amorphous S56La44 oxide / ML-r2SCAN with HSE06's shift (remark: a learned potential made the glass; this method failed a lab check) / estimated Tauc gap energy E_T 6.3 eV
BAs(001)/Ni2Si interface / ML-r2SCAN / specific interfacial energy 1.4 J m⁻²
Tm2O2S in P-3m1 / ML-r2SCANh (remark: 4f levels left out) / estimated energy band gap 4.2 eV
YHf2Pd9 in P4/mmm, no. 123 / ML-r2SCAN / bulk modulus 173 GPa
cubic Ca3BiN(100) covered by tetragonal InGaSb2(112) [zincblende (110)], coincidence cell 2 / ML-r2SCAN+rVV10 (remark: this method failed a lab check) / ideal work of separation 1.0 J m⁻²
Sc5Ir2O12 in C2/m, no. 12 / ML-r2SCAN+rVV10 / heat of formation -2.8 eV per atom
Zr2SnSi3(001) in Amm2, no. 38 / an ML model of the study of adsorption in HSE06+D4 (starting from r2SCAN's structures) / HSE06+D4 adsorption energy of nitrogen -0.2 eV
Rb2LiInAs2 in Cmce, no. 64 / ML-HSE06+D3 / estimated energy band gap 1.4 eV
RbBi2Te4 in R-3m, no. 166 / ML-optB86b-vdW / heat of formation -0.4 eV per atom
Sm2Cr2C3 in C2/m, (110) surface / ML-r2SCAN / surface energy per unit area 1.6 J m⁻²
CuCdScS3 in R3m, no. 160, neutral vacancy on the sulfur sublattice, S-rich conditions / ML-r2SCAN+rVV10 / ΔE_f 2.7 eV
amorphous HfO2/crystalline TiN interface / ML-r2SCAN (remark: a learned potential made the glass) / unrelaxed work of separation 1.8 J m⁻²
Mo3OF5 in Fm-3m, no. 225 / ML-PBEsol+U / static relative permittivity 6.5
RbV23Sr8O32 in P4/mmm, no. 123 / ML-r2SCAN / bulk modulus 155 GPa
SrCaZnSbP in Cmc2_1, no. 36 / ML-r2SCAN / high-frequency dielectric constant ε_∞ 9
Cd0.4375Zn0.5625S/MgSe0.125S0.875 heterostructure grown on Zn0.6875Cd0.3125Se(110) / ML-HSE06 + spin-orbit coupling (remark: this method failed a lab check) / conduction band step from Zn0.5625Cd0.4375S to MgS0.875Se0.125 1.0 eV
β-Al1.25In0.5Ga0.25O3/β-Ga2O3 on β-Al0.5In0.5GaO3(001) / an ML model of a dielectric-dependent hybrid + spin-orbit coupling (remark: this method failed a lab check) / valence band step from β-Ga2O3 to β-Al1.25In0.5Ga0.25O3 -0.2 eV
Ga3Ni2Al in Fd-3m, no. 227 / ML-PBEsol / shear modulus G 64 GPa
a-Si0.59Sc0.37Al0.04O1.79 / ML-r2SCAN (remark: a learned potential made the glass) / formation energy per atom (ΔE_f) -3.2 eV per atom
Na4HfZrAg4S8 in P42, (110) surface, from the bulk band edges / ML-HSE06 / E_vac − E_VBM 4.9 eV
Cr in Im-3m, dilute Sr solute / ML-r2SCAN / ΔH_sol (elemental solute reference) 5.5 eV
TlRh(SeO4)(OH) in P21 / ML-r2SCAN and HSE06 / static relative permittivity 12
Cs2MgSrTe4 in P1 / ML-r2SCAN+rVV10 / Tr(κ_L)/3 of the isotopically pure material at 300 K (BTE, r2SCAN functional) 0.4 W/(m·K)
In0.375Al0.5Ga0.125As0.5625P0.4375/GaP0.875As0.125 heterostructure grown on Ge(110) / ML-HSE06 + spin-orbit coupling (remark: this method failed a lab check) / valence band step from GaAs0.125P0.875 to In0.375Al0.5Ga0.125As0.5625P0.4375 -0.1 eV
GaAlO2 in Ima2, no. 46 / ML-r2SCAN / hole effective mass 0.8 m_e
orthorhombic Y3TaO7(100)/monoclinic Bi2O3(010) heterojunction / ML-r2SCAN+rVV10 with HSE06 band edges / valence band step from Bi2O3 to Y3TaO7 -0.8 eV
Ca15ThSn16O48(01-12) in R3, no. 146, from the bulk band edges / ML-r2SCAN / E_vac − E_VBM 3.6 eV
tetragonal BAsO4(100)/cubic InP(100) heterojunction / ML-r2SCAN+rVV10 with HSE06 band edges / valence band step from InP to BAsO4 -4.9 eV
monolayer α-In2Se3 (octahedral In down) on NiSi2(110) / ML-r2SCAN+rVV10 / unrelaxed work of separation W_sep 0.7 J m⁻²
crystalline WPbN2 on amorphous ZrO2 / ML-r2SCAN (remark: a learned potential made the glass) / unrelaxed work of separation 1.1 J m⁻²
CaV2O6 in C2/m, no. 12, lithium-on-calcium substitution / ML-DD-RSH-CAM (remark: further charges may be stable) / (0/1−) acceptor level above the valence band 1.9 eV
TaSnRh2 in P4/mmm / ML-r2SCAN / plasma energy 5.4 eV